Calculated results with some random noise added

## monoclinic HfO2 (space group P21/c), one Sc atom in place of a host Hf atom paired with Y on the Hf sublattice at nearest-neighbour distance
approximate HSE06 results
pair binding energy at total charge -2: 0.2 eV

## hexagonal GaN, C on Ga's site next to Fe on Ga's site
approximate HSE06 results
binding energy for C_Ga(+2) + Fe_Ga(0) → C_Ga–Fe_Ga(+2): 0.42 eV

## θ-Al2O3, Si_Al-Si_Al pair
approximate HSE06 results
binding energy (positive if they attract) (between neutral defects): 1.77 eV

## quartz (SiO2) (space group P3221), carbon on the silicon site next to a nitrogen atom occupying an oxygen site
approximate HSE06 results
remark: the host may rearrange around C_Si–N_O(+1)
binding energy (attraction positive) for C_Si(0) + N_O(+1) → C_Si–N_O(+1): 2.01 eV

## diamond cubic Si, nearest-neighbour pair of the O_i defect and Sn at a site normally held by Si
approximate HSE06 results
binding energy at E_F = the conduction band's bottom: -0.25 eV

## wurtzite AlN, C on N's site next to Zn on Al's site
approximate HSE06 results
remark: C_N–Zn_Al(+3) has rearranged away from the named sites
reaction energy gain for C_N(+3) + Zn_Al(0) → C_N–Zn_Al(+3): 3.64 eV

## 4H-SiC, 1NN complex of As at a site normally held by Si with a single C interstitial
approximate HSE06 results
E_B (neutral): 0.87 eV

## α-quartz GeO2 (space group P3121), complex of one Y atom in place of a host Ge atom and F on the O sublattice at nearest-neighbour separation
approximate HSE06 results
remark: Y_Ge can rearrange into a lower defect
fixed-charge binding energy (q = +1): 1.24 eV

## monoclinic ZrO2, Al replacing a Zr atom next to a Mg_Zr substitution
approximate HSE06 results
remark: the host may rearrange around Al_Zr–Mg_Zr(0)
neutral binding energy: 1.13 eV